Estimates for ideal, clean interfaces

Within ML-estimated r2SCAN+rVV10, cubic VIr3(100) on top of trigonal TiTe2(0001) is found to have an interfacial work of separation of 2.1 J m⁻².

Within ML-estimated r2SCAN+rVV10, P63/mmc Co(10-10) on Pnma NiSi(111) is found to have an interfacial work of separation of 4.2 J m⁻².

Within ML-estimated r2SCAN+rVV10, P42/mnm RuO2(101) on C2/m Al2O3(100) (remark: this method failed a lab check: work of separation) is found to have an interfacial work of separation of 1.1 J m⁻².

Pm-3m Cu3Au(100) on P-4m2 AlInAs2(001) [zincblende (100)] was studied in ML-estimated r2SCAN+rVV10 (remark: this method failed a lab check: work of separation), where its interfacial work of separation equals 1.8 J m⁻².

tetragonal CuAlSe2(101) on top of rhombohedral YOF(01-12) was studied in ML-estimated r2SCAN+rVV10, where its interfacial work of separation equals 0.8 J m⁻².

Within ML-estimated r2SCAN+rVV10, hexagonal Ru(0001) on top of tetragonal Ir3Si(001) is found to have an interfacial work of separation of 5.5 J m⁻².

tetragonal Ir3Si(101) on top of rhombohedral Pt2Te3(0001) was studied in ML-estimated r2SCAN+rVV10, where its interfacial work of separation equals 1.7 J m⁻².

cubic TaN(100) on top of tetragonal OsAl2(101) was studied in ML-estimated r2SCAN+rVV10 (remark: this method failed a lab check: work of separation), where its interfacial work of separation equals 3.4 J m⁻².

Within ML-estimated r2SCAN+rVV10, cubic Ni3Si(111) on top of tetragonal ZrSiS(001) is found to have an interfacial work of separation of 1.5 J m⁻².

Fm-3m Ir2P(111) on P-3m1 La2O2S(0001) was studied in ML-estimated r2SCAN+rVV10 (remark: this method failed a lab check: work of separation), where its interfacial work of separation equals 1.6 J m⁻².

Within ML-estimated r2SCAN+rVV10, a CuAu(101)/orthorhombic perovskite-structured LaGaO3(120) stack (remark: this method failed a lab check: a work of adhesion's change between two substrates) is found to have an interfacial work of separation of 0.9 J m⁻².

hexagonal PtSn(10-10) on top of hexagonal VB2(10-12) was studied in ML-estimated r2SCAN+rVV10, where its interfacial work of separation equals 2.5 J m⁻².

F-43m SiC(100) on P-3m1 BaMg2P2(0001) was studied in ML-estimated r2SCAN+rVV10, where its interfacial work of separation equals 2.4 J m⁻².

Within ML-estimated r2SCAN+rVV10, orthorhombic Li2PdO2(001) on top of cubic ZnTe(110) is found to have an interfacial work of separation of 0.3 J m⁻².

Within ML-estimated r2SCAN+rVV10, tetragonal Zr2Ni(110) on top of hexagonal MoTe2(0001) (remark: this method failed a lab check: work of separation) is found to have an interfacial work of separation of 1.5 J m⁻².

R-3c Al2O3(01-12) on P63/mmc CuAlO2(11-20) was studied in ML-estimated r2SCAN+rVV10, where its interfacial work of separation equals 1.3 J m⁻².

Within ML-estimated r2SCAN+rVV10, orthorhombic Ni2Ge(001) on top of hexagonal Ta3AlC2(0001) is found to have an interfacial work of separation of 4.9 J m⁻².

cubic TmMg(100) on top of cubic Cu15Si4(110) was studied in ML-estimated r2SCAN+rVV10, where its interfacial work of separation equals 3.2 J m⁻².

tetragonal Nb5Te4(100) on top of cubic Sr3SnO(100) was studied in ML-estimated r2SCAN+rVV10, where its interfacial work of separation equals 0.7 J m⁻².

Rh(001) on SnO(001) (litharge structure) was studied in ML-estimated r2SCAN+rVV10 (remark: this method failed a lab check: a work of adhesion's change between two substrates), where its interfacial work of separation equals 2.4 J m⁻².

Within ML-estimated r2SCAN+rVV10, cubic HgPo(100) on top of hexagonal Cr2AlC(10-10) is found to have an interfacial work of separation of 1.4 J m⁻².

Within ML-estimated r2SCAN+rVV10, R-3m Sr3V2O8(0001) on Fm-3m RbF(100) is found to have an interfacial work of separation of 0.6 J m⁻².

a Co(0001)/α-MoB-structured WB(110) stack was studied in ML-estimated r2SCAN+rVV10 (remark: this method has passed no lab check, and failed one on pairs that react), where its interfacial work of separation equals 4.3 J m⁻².

monoclinic BiSe2(100) on top of tetragonal LaCuOSe(102) was studied in ML-estimated r2SCAN+rVV10, where its interfacial work of separation equals 0.7 J m⁻².

I4/mcm V5Si3(100) on Fm-3m PbTe(110) was studied in ML-estimated r2SCAN+rVV10 (remark: this method failed a lab check: work of separation), where its interfacial work of separation equals 2.2 J m⁻².

Within ML-estimated r2SCAN+rVV10, tetragonal AuBr(001) on top of tetragonal LaSF(001) is found to have an interfacial work of separation of 0.3 J m⁻².

Within ML-estimated r2SCAN+rVV10, cubic HfIr3(100) on top of cubic PbSe(100) (remark: this method failed a lab check: work of separation) is found to have an interfacial work of separation of 2.5 J m⁻².

cubic PrCd(111) on top of trigonal SrSb2O6(11-20) was studied in ML-estimated r2SCAN+rVV10 (remark: this method failed a lab check: work of separation), where its interfacial work of separation equals 3.4 J m⁻².

Within ML-estimated r2SCAN+rVV10, tetragonal In(110) on top of cubic Na2S(111) (remark: this method failed a lab check: work of separation) is found to have an interfacial work of separation of 0.4 J m⁻².

orthorhombic SrCaSn(001) on top of hexagonal MoSe2(0001) was studied in ML-estimated r2SCAN+rVV10, where its interfacial work of separation equals 0.6 J m⁻².

Within ML-estimated r2SCAN+rVV10, hexagonal K3Bi(0001) on top of cubic SrSe(100) is found to have an interfacial work of separation of 0.3 J m⁻².

hexagonal Ti(10-10) on top of tetragonal HfH2(101) was studied in ML-estimated r2SCAN+rVV10, where its interfacial work of separation equals 3.4 J m⁻².